Output of a DFT surrogate.

ML-r2SCAN meta-GGA run on Ge2 Nd3 Zn4 (C2/m, no. 12) finished: imaginary dielectric function ε_2 (interband only) at 1.5 eV = 21.5
ML-r2SCAN meta-GGA run on Ca1 Ni1 Sn3 (Cmmm, no. 65) finished: imaginary dielectric function ε_2 (interband only) at 1.5 eV = 20.0
ML-r2SCAN+rVV10 run on Ba1 Ca1 P1 (P3m1, no. 156) finished: imaginary dielectric function ε_2 (interband only) at 1.5 eV = 2.24
ML-r2SCAN meta-GGA run on CaGdAl4 (F-43m) finished: imaginary dielectric function ε_2 (interband only) at 1.5 eV = 23.0
ML-r2SCAN meta-GGA run on C1 Mo2 Si2 Y1 (P4/mmm, no. 123) finished: imaginary dielectric function ε_2 (interband only) at 1.5 eV = 24.7
ML-r2SCAN meta-GGA run on La2 Mg1 Si8 (P4/mmm, no. 123) finished: imaginary dielectric function ε_2 (interband only) at 1.5 eV = 30.7
ML-r2SCAN+rVV10 run on Mg2Zn2SnAs4 (C2/m) finished: imaginary dielectric function ε_2 (interband only) at 1.5 eV = 9.2
ML-r2SCAN meta-GGA run on Ge1 Pd4 Sn3 Y2 (P-4m2, no. 115) finished: imaginary dielectric function ε_2 (interband only) at 1.5 eV = 17.9
ML-r2SCAN meta-GGA run on B1 Sc1 (Cmcm, no. 63) finished: imaginary dielectric function ε_2 (interband only) at 1.5 eV = 13.7
ML-r2SCAN meta-GGA run on ErNi4Se2 (P42/mnm) finished: imaginary dielectric function ε_2 (interband only) at 1.5 eV = 21.2
ML-r2SCAN meta-GGA run on spinel ZnV2S4 finished: imaginary dielectric function ε_2 (interband only) at 1.5 eV = 2.66
ML-r2SCAN+rVV10 run on Al1 Ba1 Hg1 In4 Te5 (R-3m, no. 166) finished: imaginary dielectric function ε_2 (interband only) at 1.5 eV = 7.1